Q: What does ML-r²SCAN give for tetragonal CrCo₆V (space group P4₂/nnm)?
A: The ħω_p is 3.89 eV.

Q: What does ML-r²SCAN give for In5Ga6N11 (space group P-1)?
A: The electronic contribution to the dielectric constant is 6.69.

Task: estimate the ML-r²SCAN result for trigonal KLiAgSbS₄ (space group P3₁) (T = 300 K).
Answer: lattice thermal conductivity κ_pure of isotopically pure material 0.54 W/m-K

Task: estimate the ML-r²SCAN+U result for triclinic NiV₂Ti₃(PO₄)₆ (space group P1).
Answer: m_h 34 mₑ